ML-HSE06 hybrid DFT predicts that a (11-20) slab of AlCuS2 (R-3m, rhombohedral) (from the bulk band edges) has an E_vac − E_VBM of 6.29 eV.
ML-HSE06 + spin-orbit coupling predicts that Al0.625Ga0.375As/GaP on GaAs0.1875P0.8125(001) (remark: this method failed a lab check) has a CBO (GaP − Al0.625Ga0.375As) of 0.20 eV.
ML-r²SCAN, from the Fermi surface gives PdRhCo4 (F-43m, cubic) a ⟨ħω_p⟩ of 5.56 eV.
ML-DD-RSH-CAM gives Be on N's site in AlN (F-43m) (remark: further charges may be stable) a charge-state transition level (0/+) referenced to the VBM of 3.80 eV.
ML-r2SCAN meta-GGA predicts that GeVP3O12 (R3c, rhombohedral) has an effective mass of holes of 5.1 m_e.
ML-r²SCAN+rVV10 with HSE06 band edges predicts that Lu(10-11) (P63/mmc) on CaO(100) (Fm-3m) (remark: this method failed a lab check) has a Schottky barrier to the conduction band of 0.65 eV.
ML-r²SCAN with HSE06's shift gives indium oxide glass (remark: a learned potential made the glass; this method failed a lab check) a predicted Eg (Tauc) of 1.88 eV.
ML-r²SCAN on a learned potential's paths predicts that diffusion of interstitial lutetium in Lu8Ge5Ni (I-4, tetragonal) (path: the easiest) has a migration energy of 0.91 eV.
ML-r²SCAN+rVV10 predicts that TiC(100) (Fm-3m) grown on TaSi2(0001) (P6422) (remark: this method failed a lab check) has a work of separation of 3.23 J/m².
ML-r²SCAN+rVV10 predicts that amorphous Sn34In27Zn24As15 oxide (remark: a learned potential made the glass) has a modulus of elasticity of 105 GPa.
ML-r2SCAN meta-GGA gives the (110) surface of YPd2Al9 (I41/amd) a surface energy γ of 1.05 J/m².
ML-r²SCAN+U and HSE06 predicts that NpPO4Cl (C2/m, monoclinic) has a high-frequency dielectric constant of 3.43.
ML-HSE06 hybrid DFT predicts that a (001) slab of Ti2Ra3O7 (I4/mmm, tetragonal) (from the bulk band edges) has an E_vac − E_VBM of 3.66 eV.
ML-r²SCAN+rVV10 gives single-layer MoSe2 contacted by Mo(100) an unrelaxed work of separation W_sep of 2.01 J/m².
ML-r2SCAN meta-GGA predicts that an isolated Mo solute atom in W has a solution energy relative to the elemental solute of -0.11 eV.
ML-r2SCAN meta-GGA predicts that the germanium–boron anti-site defect pair in Hf4GeB7 (I212121, orthorhombic) (charge: 0) has an energy cost of swapping two nearby atoms of 3.24 eV.
ML-DD-RSH-CAM predicts that the point defect Mg_Li in Hf2LiN3 (P63/mmc, hexagonal) (remark: further charges may be stable) has a charge-state transition level (-/0) referenced to the VBM of 2.88 eV.
ML-r²SCAN+rVV10 with HSE06 band edges gives SrTe(100) (Fm-3m) on MgIn2S4(100) (Fd-3m) a VBO (SrTe − MgIn2S4) of 1.89 eV.
ML-r2SCAN meta-GGA predicts that a (011) slab of Sn2Rh2Ba (P21/c, monoclinic) has an E_vac − EF of 2.89 eV.
ML-r2SCAN meta-GGA gives CoSi2 on top of 4H-SiC(000-1) an interfacial energy of 1.74 J/m².
ML-r²SCAN+rVV10 on a learned potential's paths predicts that diffusion of interstitial lanthanum in ordered LaSb0.125As0.875 (F-43m, cubic) (path: the easiest) has a migration energy of 1.40 eV.
ML-r²SCAN on a learned potential's paths gives Sr migration by the interstitial mechanism in Sr2Ca4TiO8 (Fm-3m) (charge: 2, path: the easiest) a migration energy of 1.47 eV.
ML-r²SCAN+rVV10 with HSE06 band edges gives Mg(0001) on a CeO2(111) substrate a Schottky barrier to the conduction band of 0.72 eV.
ML-HSE06 hybrid DFT gives C5H12F5Rb2Y (Cc, monoclinic) a predicted band gap of 7.27 eV.